## nickel ditelluride/ML tungsten diselenide
ML-r²SCAN+rVV10 results
unrelaxed work of separation: 0.30 J/m²

## SrLaCVO6 (Pc), neutral O vacancy, O-rich
ML-r²SCAN+U results
defect formation energy: 4.74 eV

## ZrNi2Ga contact on germanium(001)
ML-r²SCAN results
interface energy: 0.37 J/m²

## Sr2PN3 (Cmc21), (100) surface, from the bulk band edges
ML-HSE06 results
ionization potential: 2.41 eV

## osmium(0001)/Ta-ended tungsten carbide-type tantalum nitride (10−12)
ML-r²SCAN+rVV10 results
remark: this method failed a lab check
work of separation: 5.02 J/m²

## Ba2Mg2AsPF2 (P-42c)
ML-r²SCAN results
energy of formation: -2.32 eV per atom

## amorphous zirconia with a largely disordered Ru3Hf metal gate
ML-r²SCAN results
remark: a learned potential made the glass; this method failed a lab check
effective work function: 4.05 eV

## amorphous Zr54La25Nb21 oxide
ML-r²SCAN with HSE06's shift results
remark: a learned potential made the glass; this method failed a lab check
estimated Tauc gap: 4.61 eV

## amorphous As58Se42
ML-r²SCAN+rVV10 results
remark: a learned potential made the glass
formation energy: 0.02 eV/atom

## nickel(110)/ML tin monoxide
ML-r²SCAN+rVV10 with HSE06 band edges results
remark: this method failed a lab check
electron barrier: 1.95 eV

## Ni3Sb2 (Ibam)
ML-r²SCAN results
plasma frequency: 4.10 eV

## LuB3O6 (Cc)
ML-HSE06 results
estimated band gap: 7.09 eV